# Properties predicted by machine learning

compound  space group  theory  total intensity of the IR-active modes [km/mol]
monoclinic Rb$_{2}$Zn$_{2}$O$_{3}$  P2$_{1}$/c  ML-r2SCAN  2939
monoclinic TbCuN$_{2}$  P2$_{1}$/c  ML-r2SCAN  3613
CuCrNbS3  R3  ML-r²SCAN and HSE06  1633
Ni2As2O7  C2/m  ML-r²SCAN+U and HSE06  7022
orthorhombic SiSbSe  Pnna  ML-r²SCAN+rVV10 and r²SCAN  455
Ba2SrB6O12  R-3c  ML-r2SCAN  15188
tetragonal Cs$_{5}$S$_{2}$I  I4/mcm  ML-r²SCAN+rVV10 and r²SCAN  1169
monoclinic Sr$_{3}$ScInSb$_{4}$  Cm  ML-r²SCAN+rVV10 and r²SCAN  1985
triclinic La$_{2}$Al$_{2}$GeTe$_{2}$O$_{14}$  P1  ML-r2SCAN  14863
monoclinic CsHSeO$_{4}$  P2$_{1}$/c  ML-r2SCAN  4725
tetragonal Cs$_{2}$CdBr$_{4}$  I4/mmm  ML-r²SCAN+rVV10 and r²SCAN  515
triclinic Mo$_{2}$CuSeO$_{6}$  P$\bar{1}$  ML-r²SCAN and HSE06  9057